Output of a DFT surrogate for real and hypothetical materials (not first-principles results):

With ML-r2SCAN shifted to the HSE06 gap, we obtain for SrMn2F6 (P-31m) a direct absorption at 589 nm of 0 per μm.
Calculations on trigonal GeNdO6Ta (P312) with ML-r2SCAN shifted to the HSE06 gap yield a direct absorption at 589 nm of 0 per μm.
With ML-r2SCAN+U shifted to the HSE06 gap, we obtain for tetragonal B3Cl3F8S2Te2 (I-4) a direct absorption at 589 nm of 0 per μm.
Calculations on triclinic C11H10N4O3 (P-1) with ML-r2SCAN shifted to the HSE06 gap + SOC yield a direct absorption at 589 nm of 0 per μm.
With ML-r2SCAN shifted to the HSE06 gap, we obtain for Mg5Ir3F22 (P312) a direct absorption at 589 nm of 0 per μm.
Calculations on orthorhombic AgBaErSe3 (Cmcm) with ML-r2SCAN+rVV10 shifted to the HSE06 gap yield a direct absorption at 589 nm of 0 per μm.
Calculations on monoclinic BaCdInSb3Te5 (C2/m) with ML-r2SCAN+rVV10 shifted to the HSE06 gap yield a direct absorption at 589 nm of 51 per μm.
Calculations on NaScO2 (I-42d) with ML-r2SCAN shifted to the HSE06 gap yield a direct absorption at 589 nm of 0 per μm.
With ML-r2SCAN+rVV10 shifted to the HSE06 gap, we obtain for orthorhombic C6H2Br2ClF (Pbca) a direct absorption at 589 nm of 0 per μm.
Calculations on triclinic H10NiO16P4 (P-1) with ML-r2SCAN+U+rVV10 shifted to the HSE06 gap yield a direct absorption at 589 nm of 0 per μm.
With ML-r2SCAN+rVV10 shifted to the HSE06 gap, we obtain for La2NaNbS6 (Fm-3m) a direct absorption at 589 nm of 20 per μm.
With ML-r2SCAN shifted to the HSE06 gap, we obtain for orthorhombic Ga8GeO14 (Pmc21) a direct absorption at 589 nm of 0 per μm.
With ML-r2SCAN+rVV10 shifted to the HSE06 gap, we obtain for triclinic Cl2IIr (P-1) a direct absorption at 589 nm of 0 per μm.
With ML-r2SCAN shifted to the HSE06 gap + SOC, we obtain for orthorhombic Bi2GaRb3 (Ibam) a direct absorption at 589 nm of 29 per μm.
Calculations on orthorhombic ordered BeBr0.5Cl1.5 (Pmm2) with ML-r2SCAN+rVV10 shifted to the HSE06 gap yield a direct absorption at 589 nm of 0 per μm.
With ML-r2SCAN+U shifted to the HSE06 gap, we obtain for monoclinic As12Co3Mn2O39Ti2 (P21/c) a direct absorption at 589 nm of 0 per μm.
With ML-r2SCAN shifted to the HSE06 gap, we obtain for tetragonal F24Hg6SnZr2 (I-42m) a direct absorption at 589 nm of 0 per μm.
Calculations on monoclinic Nd2O4 (C2/m) with ML-r2SCAN shifted to the HSE06 gap yield a direct absorption at 589 nm of 0 per μm.
Calculations on Al3Bi2Se6IBr2 (C2/m) with ML-r2SCAN shifted to the HSE06 gap + SOC yield a direct absorption at 589 nm of 3 per μm.
Calculations on C10H11AuClN3 (P-1) with ML-r2SCAN+rVV10 shifted to the HSE06 gap yield a direct absorption at 589 nm of 0 per μm.
Calculations on monoclinic F2H10O6P6Si10 (P21/c) with ML-r2SCAN+rVV10 shifted to the HSE06 gap yield a direct absorption at 589 nm of 0 per μm.
Calculations on Y3AlTiO7 (P63) with ML-r2SCAN shifted to the HSE06 gap yield a direct absorption at 589 nm of 8 per μm.
Calculations on monoclinic HfH11C11SClO4 (P21/c) with ML-r2SCAN+rVV10 shifted to the HSE06 gap yield a direct absorption at 589 nm of 0 per μm.
Calculations on LiTlNi2Cl8 (R-3) with ML-r2SCAN+rVV10 shifted to the HSE06 gap yield a direct absorption at 589 nm of 0 per μm.